Machine-learning estimates, not calculations

bixbyite scandia, vacancy-assisted diffusion of substitutional fluorine on oxygen sites, triply positive by surrogate hybrid DFT (HSE06) => migration barrier 1.04 eV
anatase titania, selenium diffusing interstitially, doubly positive by ML-predicted DFT (r2SCAN) => migration barrier 1.22 eV